{"formula": "Y₄AlZn₃B₈Ir₆", "sg": "P4₂/mmc, #131", "case": "(212) face", "xc": "an ML model of the study of adsorption in HSE06+D4 (starting from r2SCAN+rVV10's structures)", "O adsorption energy (HSE06+D4) [eV]": -2.04}
{"formula": "Sc2Zr2Fe2In5", "sg": "P2/m", "case": "(001) surface", "xc": "ML-RPBE", "DFT-RPBE adsorption energy E_ads of N [eV]": -1.04}
{"formula": "Sr₂Pd", "sg": "I4/mcm, #140", "case": "(211) face", "xc": "ML-RPBE", "DFT-RPBE adsorption energy E_ads of O [eV]": -2.13}
{"formula": "Ba₅As₃", "sg": "P6₃/mcm, #193", "case": "(0001) face", "xc": "ML-RPBE", "E_ads of CH₃ (RPBE) [eV]": 0.31}